Estimates, from a fitted model

Columns: ML-estimated lattice thermal conductivity [W m⁻¹ K⁻¹]; ML-estimated elastic modulus E [gigapascals]; ML-estimated volume per atom [Å³]; ML-estimated thermal conductivity [W/(m K)]
InGeS₃ (R3̄) | 3.08 47.8 22 1.97
Gd₀.₉₇Dy₀.₀₃ZnAsO (P4/nmm) | 3.09 101 17.7 2.99
NbGePt₂ | 1.65 122 15.6 6.9
ZrCoB | 22.1 282 12.3 21.6
Ca₃.₂₅Sr₀.₁Pr₀.₆₆Bi₃ | 1.21 58 32 0.93
TiSeO | 3.83 77 17.2 4.20
As0.27Sb1.73Te3 | 0.81 47.0 31 0.99
AgGdSSe | 0.93 62 23 0.83
ErZrAs | 8.0 134 22 10.9
Yb₀.₉₄Fe₃.₉₅Co₀.₀₅Sb₁₂.₀₇ | 1.24 129 22 1.48
PbS₀.₈₉Se₀.₁₁ | 1.24 71 26 1.30
ReTeSe | 10.1 110 23 6.6
BAgSe₂ | 0.95 54 19.1 1.03
Sm0.0085Nd0.8415Fe4Sb12 | 1.22 135 22 1.56
DyBi₀.₄₈Ge₁.₅₂ | 2.80 99 23 11.0
ZrFe₀.₅Ni₀.₅Si | 8.5 242 15.0 5.2
TiGeRh₂ (Fm3̄m) | 5.7 195 14.0 6.8
Be3As2 | 15.5 130 14.3 16.2
La2PdSi0.12Ga11.88 | 1.95 99 19.3 19.4
TiCoAs (F4̄3m) | 19.2 237 14.2 19.3
ErInSb | 2.01 78 26 15.5
Fe₁.₆₃Mn₁.₃₇Si | 13.5 281 11.3 11.5
NiSb6S | 1.50 71 25 8.1